Rough figures, taken from calculations and perturbed at random

approximate HSE06 run on wurtzite GaN (P63mc), Mn on Ga's site next to S on N's site finished: charge-conserving binding energy for Mn_Ga(+1) + S_N(+1) → Mn_Ga–S_N(+2) = -0.35 eV